{"compound": "a-Sn₀.₅₃W₀.₂Si₀.₂Ga₀.₀₇O₂.₁₆₅", "method": "ML-r2SCAN", "remark": "a learned potential made the glass", "static dielectric constant": 11}
{"compound": "a-Zr₀.₇₂Si₀.₂₄Hf₀.₀₄O₂", "method": "ML-r2SCAN", "remark": "a learned potential made the glass", "static dielectric constant": 17}
{"compound": "a-Ti₀.₆₁Hf₀.₂₃Ta₀.₁₆O₂.₀₈", "method": "ML-r2SCAN", "remark": "a learned potential made the glass", "static dielectric constant": 25}
{"compound": "a-Na₀.₄₃Ti₀.₄₃Hf₀.₁₄O₁.₃₅₅", "method": "ML-r2SCAN", "remark": "a learned potential made the glass", "static dielectric constant": 16}
{"compound": "a-Si₀.₃₇Ca₀.₂₅B₀.₂₁Al₀.₁₇O₁.₅₆", "method": "ML-r2SCAN", "remark": "a learned potential made the glass", "static dielectric constant": 6.7}
{"compound": "a-Hf₀.₈₁La₀.₁₉OxNy (N/(N+O) = 0.19)", "method": "ML-r2SCAN", "remark": "a learned potential made the glass", "static dielectric constant": 22}
{"compound": "a-In₀.₈Si₀.₁₂Sn₀.₀₈O₁.₆", "method": "ML-r2SCAN", "remark": "a learned potential made the glass", "static dielectric constant": 15}
{"compound": "a-Te₀.₇₆W₀.₁₄Nb₀.₁O₂.₁₉", "method": "ML-r2SCAN", "remark": "a learned potential made the glass", "static dielectric constant": 26}